Estimated by a model fitted to DFT

diamond cubic Si (Fd-3m), Ag on Si's site next to O on Si's site by ML-estimated HSE06 => E_bind for neutral defects (energy released on pairing) 2.5 eV
monoclinic HfO2, (Ag_Hf + Ba_Hf) complex by ML-predicted HSE06 (remark: shallow levels aren't counted) => (3-/2-) CTL above the VBM 1.92 eV
cassiterite (SnO2), (Si_Sn + Sn_i) complex by ML-HSE06 (remark: shallow levels aren't counted) => (2+/4+) CTL above the VBM 1.84 eV
MgO, (Sr_Mg + C_i) complex by estimated HSE06 (remark: shallow levels aren't counted) => (-/0) CTL above the VBM 4.63 eV
CdTe, interstitial S (S_i) diffusion, charge state +1 by estimated HSE06 => migration barrier 0.65 eV
bixbyite In2O3 (Ia-3, #206), (Cu_In + Nb_In) complex by estimated HSE06 => E_bind for Cu_In⁰ + Nb_In²⁺ -> (Cu_In-Nb_In)²⁺ (energy released on pairing) 0.34 eV
α-quartz GeO2 (P3121, #152), interstitial Cr (Cr_i) diffusion, charge state +4 by surrogate r²SCAN => migration barrier 1.09 eV
zinc-blende SiGe (F-43m), B on Si's site next to interstitial vanadium (V, which isn't a vacancy), an ordered alloy by ML-predicted HSE06 => E_bind for B_Si⁻ + vanadium_i²⁺ -> (B_Si-vanadium_i)⁺ (energy released on pairing) 0.9 eV
HfZrO4 (Pc, #7), (Ge_Hf + Ti_Hf) complex, alloy with ordered site occupancy by surrogate HSE06 => E_bind for Ge_Hf⁰ + Ti_Hf⁰ -> (Ge_Hf-Ti_Hf)⁰ (energy released on pairing) 0.23 eV
C (Fd-3m), vanadium (V, which isn't a vacancy) on C's site next to interstitial N by estimated HSE06 (remark: shallow levels aren't counted) => (-/0) CTL above the VBM 4.14 eV
alpha-quartz SiO2 (P3221), interstitial Fe next to interstitial K by ML-predicted HSE06 => E_bind for EF at the VBM (energy released on pairing) -1.48 eV
Cu (Fm-3m), B migration by the vacancy mechanism, fcc, on Cu's site, paired with a vacancy of Cu by ML-r²SCAN => migration barrier 0.91 eV
sinoite (Si2N2O), (V_N + Li_i) complex by ML-predicted HSE06 (remark: shallow levels aren't counted) => (2-/-) CTL above the VBM 5.98 eV
Ge, (Ta_Ge + V_Ge) complex by estimated HSE06 => E_bind for EF at the VBM (energy released on pairing) 1.14 eV
bromellite (BeO), (Fe_Be + Mg_Be) complex by ML-estimated HSE06 (remark: shallow levels aren't counted) => (+/2+) CTL below the CBM 8.93 eV
AlN, interstitial Sb (Sb_i) diffusion, charge state 0 by ML-estimated r²SCAN => migration barrier 1.35 eV
GaAs, (Nb_Ga + O_i) complex by surrogate HSE06 (remark: shallow levels aren't counted) => (+/2+) CTL above the VBM 0.44 eV
AlAs (F-43m), Ta migration by the interstitial mechanism, zinc-blende, charge +1 by ML-estimated r²SCAN => migration barrier 1.84 eV
monoclinic ZrO2, (In_Zr + F_i) complex by estimated HSE06 => E_bind for In_Zr⁻ + F_i⁻ -> (In_Zr-F_i)²⁻ (energy released on pairing) -0.02 eV
zircon-type ZrSiO4, (Al_Si + Sb_Zr) complex by ML-predicted HSE06 (remark: shallow levels aren't counted) => (2-/0) CTL above the VBM 4.57 eV
anatase (TiO2), (B_Ti + F_i) complex by ML-estimated HSE06 (remark: shallow levels aren't counted) => (-/0) CTL above the VBM 1.39 eV
4H-SiC, (Be_Si + N_Si) complex by ML-estimated HSE06 => E_bind for Be_Si²⁻ + N_Si⁺ -> (Be_Si-N_Si)⁻ (energy released on pairing) 1.41 eV
CaF2 (Fm-3m), O on F's site next to interstitial Cr by ML-predicted HSE06 (remark: shallow levels aren't counted) => (-/0) CTL above the VBM 7.13 eV
alpha-Al2O3, (Na_Al + O_i) complex by surrogate HSE06 (remark: shallow levels aren't counted) => (-/0) CTL above the VBM 1.63 eV